| formula | functional | remark | conduction band offset ΔEc (positive if lower in the semiconductor) [eV] |
|---|---|---|---|
| amorphous Si0.7P0.3O2.15 on monolayer WS2 | ML-r2SCAN with hybrid band edges | a learned potential made the glass; this method failed a lab check | 2.67 |
| a-Si0.6Be0.4O1.6 gate dielectric on GaN | ML-r2SCAN with hybrid band edges | a learned potential made the glass; this method failed a lab check | 4.06 |
| a-Ga0.7Ta0.3O1.45 gate dielectric on SiGe3 | ML-r2SCAN with hybrid band edges | a learned potential made the glass; this method failed a lab check | 0.91 |
| a-Ti0.6Tb0.4O1.8 gate dielectric on InP | ML-r2SCAN with hybrid band edges | a learned potential made the glass; this method failed a lab check; 4f levels left out | 1.70 |
| a-B2Ca2O5 gate dielectric on 3C-SiC | ML-r2SCAN with hybrid band edges | a learned potential made the glass; this method failed a lab check | 3.30 |
| amorphous La0.6Zr0.4O1.7 on InGaAs2 | ML-r2SCAN with hybrid band edges | a learned potential made the glass; this method failed a lab check | 2.75 |
| a-La0.8Hf0.2O1.37N0.15 gate dielectric on InGaAs2 | ML-r2SCAN with hybrid band edges | a learned potential made the glass; this method failed a lab check | 2.53 |
| a-Al0.6Ta0.4O1.9 gate dielectric on Si3Ge | ML-r2SCAN with hybrid band edges | a learned potential made the glass; this method failed a lab check | 1.30 |
| a-Ti0.6Sr0.4O1.6 gate dielectric on SiGe3 | ML-r2SCAN with hybrid band edges | a learned potential made the glass; this method failed a lab check | 1.67 |
| a-Ti0.7Ca0.3O1.7 gate dielectric on 4H-SiC | ML-r2SCAN with hybrid band edges | a learned potential made the glass; this method failed a lab check | -0.35 |
| amorphous Ga0.6Be0.4O1.3 on GaN | ML-r2SCAN with hybrid band edges | a learned potential made the glass; this method failed a lab check | 1.09 |
| a-Ba0.8Ti0.2O1.2 gate dielectric on GaN | ML-r2SCAN with hybrid band edges | a learned potential made the glass; this method failed a lab check | 1.22 |
| a-Al0.8Ga0.2O1.5 gate dielectric on Si | ML-r2SCAN with hybrid band edges | a learned potential made the glass; this method failed a lab check | 0.93 |
| a-Al0.5Ta0.5O1.71N0.19 gate dielectric on GaSb | ML-r2SCAN with hybrid band edges | a learned potential made the glass; this method failed a lab check | 1.58 |
| a-Dy0.8Si0.2O1.6 gate dielectric on 4H-SiC | ML-r2SCAN with hybrid band edges | a learned potential made the glass; this method failed a lab check; 4f levels left out | 0.64 |
| amorphous Al0.5Mg0.5O0.91N0.23 on monolayer MoTe2 | ML-r2SCAN with hybrid band edges | a learned potential made the glass; this method failed a lab check | 1.96 |